rhombohedral Sr$_{4}$ZnCdAs$_{2}$N$_{2}$ [R3, #146], at 300 kelvin by ML-r²SCAN+rVV10 => heat capacity at constant volume (C$_{v}$) 1.67 MJ/(m³ K)
YOs5Pd2PtRh2 [P4/mmm] by ML-DFT-r2SCAN => Re(ε) at 633 nm -14.7
Pb6S5 [C2/m] by ML-r²SCAN+rVV10 => interband ε$_{2}$ at 1.5 eV 9.9
P63/mmc Ti(0001) on Cc Cu2SiS3(010) by ML-r²SCAN+rVV10 => interfacial dipole energy 0.10 eV